Values estimated by a neural network for materials that may not exist.

formula  functional  remark  density [g/cc]
amorphous Ag75In19Ga6 oxide  ML-r2SCAN+rVV10  a learned potential made the glass  7.27
a-Al–Li–O–N (34.3 at.% Al, 12.7 at.% Li, 43.5 at.% O and 9.5 at.% N)  ML-r2SCAN+rVV10  a learned potential made the glass  2.81
amorphous Si32B31Cu31H6  ML-r2SCAN meta-GGA  a learned potential made the glass  5.06
ZrTa metallic glass (atomic ratio Zr:Ta = 64:36)  ML-r2SCAN meta-GGA  a learned potential made the glass  9.54
amorphous Zn41W34Nb25 oxide  ML-r2SCAN+rVV10  a learned potential made the glass  5.41
a-GeAsTe (atomic ratio Ge:As:Te = 21:30:49)  ML-r2SCAN+rVV10  a learned potential made the glass  5.25
a-Al12.7Ta11.3Si6.3Mg4.9O64.8  ML-r2SCAN+rVV10  a learned potential made the glass  4.94
TiCaMoW metallic glass (atomic ratio Ti:Ca:Mo:W = 60:24:8:8)  ML-r2SCAN meta-GGA  a learned potential made the glass  4.47
a-GaSiAsSe (atomic ratio Ga:Si:As:Se = 27:21:3:49)  ML-r2SCAN+rVV10  a learned potential made the glass  4.22
a-B36.8Ga3.2O60  ML-r2SCAN+rVV10  a learned potential made the glass  2.09
FeWB metallic glass (atomic ratio Fe:W:B = 67:7:26)  ML-r2SCAN meta-GGA  a learned potential made the glass  8.49
amorphous S21Si13Se22Te44  ML-r2SCAN+rVV10  a learned potential made the glass  4.30
a-AgSeS (atomic ratio Ag:Se:S = 19:50:31)  ML-r2SCAN+rVV10  a learned potential made the glass  4.70
a-Sn12.3In11.9Zn9Mg7.8O59.1  ML-r2SCAN+rVV10  a learned potential made the glass  6.04
a-Ti26.2Sr10.7O63.1  ML-r2SCAN+rVV10  a learned potential made the glass  4.09
amorphous Bi57Ba43 oxide  ML-r2SCAN+rVV10  a learned potential made the glass  6.84
amorphous Si46K37Y17 oxide  ML-r2SCAN+rVV10  a learned potential made the glass  2.91
a-Ca22.9Si10.4Sr6.9Zr3O56.7  ML-r2SCAN+rVV10  a learned potential made the glass  3.37
amorphous Hf75Al18Zr7 oxide  ML-r2SCAN+rVV10  a learned potential made the glass  8.37
a-Si28.6Ba7.1O64.3  ML-r2SCAN+rVV10  a learned potential made the glass  3.05
a-La27.1Hf8.9Ba2.7O61.2  ML-r2SCAN+rVV10  a learned potential made the glass  6.81
a-InTeSe (atomic ratio In:Te:Se = 7:46:47)  ML-r2SCAN+rVV10  a learned potential made the glass  5.27
a-GeSbTe (atomic ratio Ge:Sb:Te = 37:31:32)  ML-r2SCAN+rVV10  a learned potential made the glass  5.72
amorphous Hf51Ti47Lu2 oxide  ML-r2SCAN+rVV10  a learned potential made the glass  7.01
a-Sn18.3Zn10.8Bi5.2Nb3O62.7  ML-r2SCAN+rVV10  a learned potential made the glass  6.57
a-Hf14.9La10.8Ta8.1O66.2  ML-r2SCAN+rVV10  a learned potential made the glass  8.04
amorphous Hf71Ta29 oxynitride with 49% N  ML-r2SCAN+rVV10  a learned potential made the glass  9.92
NiTaBP metallic glass (atomic ratio Ni:Ta:B:P = 60:7:20:13)  ML-r2SCAN meta-GGA  a learned potential made the glass  8.67
a-Si–Al–Ca–O–N (26.4 at.% Si, 13.2 at.% Al, 1.6 at.% Ca, 28.2 at.% O and 30.6 at.% N)  ML-r2SCAN+rVV10  a learned potential made the glass  2.91
a-Si–P–O–N (27.1 at.% Si, 8.1 at.% P, 45.3 at.% O and 19.4 at.% N)  ML-r2SCAN+rVV10  a learned potential made the glass  2.55
amorphous Al34Ge31Te35  ML-r2SCAN+rVV10  a learned potential made the glass  4.74
amorphous Se62La38 oxide  ML-r2SCAN+rVV10  a learned potential made the glass  4.92